Estimates for ideal, clean interfaces

Mo3B2 (100) (P4/mbm) deposited on RuIn3 (001) (P4_2/mnm) by estimated r2SCAN+rVV10 (remark: this method failed a lab check: work of separation) → interfacial work of separation 3.04 J m⁻²
NbIr (100) (P4/mmm) deposited on PtGe (001) (Pnma) by estimated r2SCAN+rVV10 → interfacial work of separation 3.67 J m⁻²
LaRh (010) (Cmcm) deposited on AuSn4 (010) (Ccce) by estimated r2SCAN+rVV10 → interfacial work of separation 1.84 J m⁻²
Er (0001) (P6_3/mmc) deposited on LuIr2 (110) (Fd-3m) by estimated r2SCAN+rVV10 → interfacial work of separation 4.44 J m⁻²
Mo-terminated CuAl2-structured Mo2B (001)/Co (0001) interface by estimated r2SCAN+rVV10 (remark: this method has passed no lab check, and failed one on pairs that react) → interfacial work of separation 4.96 J m⁻²
P4/mcc TaTe4(100) on Fm-3m SrTe(100) by estimated r2SCAN+rVV10 (remark: this method failed a lab check: work of separation) → interfacial work of separation 0.34 J m⁻²
PaAs2 (001) (P4/nmm) deposited on ZrSiS (001) (P4/nmm) by estimated r2SCAN+rVV10 → interfacial work of separation 0.44 J m⁻²
Co2Si (101) (Pnma) deposited on KNdTe2 (10-14) (R-3m) by estimated r2SCAN+rVV10 (remark: this method failed a lab check: work of separation) → interfacial work of separation 1.53 J m⁻²
Pt (110) (Fm-3m) deposited on TiS2 (0001) (P-3m1) by estimated r2SCAN+rVV10 (remark: this method failed a lab check: work of separation) → interfacial work of separation 1.72 J m⁻²
Nb2AlC (0001) (P6_3/mmc) deposited on Na (110) (Im-3m) by estimated r2SCAN+rVV10 → interfacial work of separation 1.46 J m⁻²
Al5C3N (0001) (P6_3/mmc) deposited on Bi2O2Te (112) (I4/mmm) by estimated r2SCAN+rVV10 → interfacial work of separation 0.64 J m⁻²
W (110) (Im-3m) deposited on RbCaF3 (100) (Pm-3m) by estimated r2SCAN+rVV10 (remark: this method failed a lab check: work of separation) → interfacial work of separation 0.59 J m⁻²
HfSi2 (021) (Cmcm) deposited on Ag2BaSnSe4 (010) (I222) by estimated r2SCAN+rVV10 (remark: this method failed a lab check: work of separation) → interfacial work of separation 1.11 J m⁻²
NiAl(110) on Ta-ended Ta2N(10−11) (ε-Fe2N structure) by estimated r2SCAN+rVV10 (remark: this method has passed no lab check, and failed one on pairs that react) → interfacial work of separation 3.97 J m⁻²
TiSi2 (010) (Cmcm) deposited on Ir3Si (101) (I4/mcm) by estimated r2SCAN+rVV10 → interfacial work of separation 4.92 J m⁻²
Ti2O (0001) (P-3m1) deposited on Mo2GaC (0001) (P6_3/mmc) by estimated r2SCAN+rVV10 → interfacial work of separation 5.87 J m⁻²
SrPd5 (11-21) (P6/mmm) deposited on Mo2C (010) (Pbcn) by estimated r2SCAN+rVV10 → interfacial work of separation 3.72 J m⁻²
ZrB12 (100) (Fm-3m) deposited on ZrW2 (110) (Fd-3m) by estimated r2SCAN+rVV10 → interfacial work of separation 5.62 J m⁻²
BaO2 (110) (I4/mmm) deposited on La2O2Se (0001) (P-3m1) by estimated r2SCAN+rVV10 → interfacial work of separation 0.67 J m⁻²
MnTe (10-12) (P6_3/mmc) deposited on RuGa2 (010) (Fddd) by estimated r2SCAN+rVV10 → interfacial work of separation 1.47 J m⁻²
Fm-3m Cu(111) on Im-3m Li(110) by estimated r2SCAN+rVV10 → interfacial work of separation 2.07 J m⁻²
TaB (111) (Cmcm) deposited on FePd (001) (P4/mmm) by estimated r2SCAN+rVV10 → interfacial work of separation 5.27 J m⁻²
Pm-3m TiIr3(110) on Pnma NaMgF3(001) by estimated r2SCAN+rVV10 (remark: this method failed a lab check: work of separation) → interfacial work of separation 1.37 J m⁻²
Ni3B (010) (Pnma) deposited on AgTcO4 (101) (I4_1/a) by estimated r2SCAN+rVV10 (remark: this method failed a lab check: work of separation) → interfacial work of separation 2.22 J m⁻²